Machine-learning estimates, not calculations

Cs₂S₃(010) deposited on SrCaSi(001)
functional: ML-r2SCAN+rVV10
work of separation W_sep: 0.8 J/m^2

Ag(001)/orthorhombic perovskite-structured YAlO₃(010)
functional: ML-r2SCAN+rVV10
remark: this method failed a lab check: a work of adhesion's change between two substrates
work of separation W_sep: 1.4 J/m^2

SrNbO₃(010) deposited on IrP₃(100)
functional: ML-r2SCAN+rVV10
remark: this method failed a lab check: work of separation
work of separation W_sep: 1.9 J/m^2

GaSe(0001) [P6₃/mmc] deposited on PtO₂(010)
functional: ML-r2SCAN+rVV10
work of separation W_sep: 0.4 J/m^2

Zr(0001)/orthorhombic perovskite-structured LaInO₃(100)
functional: ML-r2SCAN+rVV10
remark: this method failed a lab check: a work of adhesion's change between two substrates
work of separation W_sep: 3.5 J/m^2

Ni(111)/SnO2-terminated cubic perovskite-structured BaSnO₃(001)
functional: ML-r2SCAN+rVV10
remark: this method failed a lab check: a work of adhesion's change between two substrates
work of separation W_sep: 2 J/m^2

MoP(0001) deposited on YB₆(111)
functional: ML-r2SCAN+rVV10
work of separation W_sep: 3.9 J/m^2

Pnma PdGe(111) on P63/mmc Mg(0001)
functional: ML-r2SCAN+rVV10
work of separation W_sep: 2.1 J/m^2

FeNi(001) deposited on AuSn(10-11)
functional: ML-r2SCAN+rVV10
work of separation W_sep: 2.6 J/m^2

TiB(101) deposited on AlNbO₄(001)
functional: ML-r2SCAN+rVV10
remark: this method failed a lab check: work of separation
work of separation W_sep: 2 J/m^2

Ti₂InN(0001) deposited on Sr₂PdO₃(001)
functional: ML-r2SCAN+rVV10
remark: this method failed a lab check: work of separation
work of separation W_sep: 3.4 J/m^2

Pnnm CaCl2(010) on P-3m1 SrZn2As2(10-11)
functional: ML-r2SCAN+rVV10
work of separation W_sep: 0.4 J/m^2

MnPt(001) deposited on rhombohedral MoS₂(0001)
functional: ML-r2SCAN+rVV10
remark: this method failed a lab check: work of separation
work of separation W_sep: 1.5 J/m^2

Pm-3m TlBr(110) on R-3m Ge4As2Te7(0001)
functional: ML-r2SCAN+rVV10
work of separation W_sep: 0.3 J/m^2

Ca(111) deposited on Sr₃Ti₂O₇(001)
functional: ML-r2SCAN+rVV10
remark: this method failed a lab check: work of separation
work of separation W_sep: 0.9 J/m^2

Cu(100) deposited on BaSrTi₂O₆(110) [perovskite (100)]
functional: ML-r2SCAN+rVV10
remark: this method failed a lab check: work of separation
work of separation W_sep: 1.4 J/m^2

YbPd(111) deposited on AlB2-type YSi₂(10-10)
functional: ML-r2SCAN+rVV10
work of separation W_sep: 2.9 J/m^2

Ga(010) on YB6(111) (calcium hexaboride structure)
functional: ML-r2SCAN+rVV10
remark: this method has passed no lab check, and failed one on pairs that react
work of separation W_sep: 1.2 J/m^2

Ti₅Si₃(0001) deposited on NiSi₂(111)
functional: ML-r2SCAN+rVV10
work of separation W_sep: 3.2 J/m^2

Cmc21 WP2(010) on Pnma TiSi(210)
functional: ML-r2SCAN+rVV10
work of separation W_sep: 2.5 J/m^2

HfN(100) deposited on NbRuSb(100)
functional: ML-r2SCAN+rVV10
remark: this method failed a lab check: work of separation
work of separation W_sep: 2.8 J/m^2

TiAl(101)/tungsten carbide-structured MoC(10−10)
functional: ML-r2SCAN+rVV10
remark: this method has passed no lab check, and failed one on pairs that react
work of separation W_sep: 4.8 J/m^2

LaMg₃(100) deposited on Cs₂PbCl₆(100)
functional: ML-r2SCAN+rVV10
remark: this method failed a lab check: work of separation
work of separation W_sep: 2 J/m^2

Ti₂N(110) deposited on CuBSe₂(101)
functional: ML-r2SCAN+rVV10
remark: this method failed a lab check: work of separation
work of separation W_sep: 3.1 J/m^2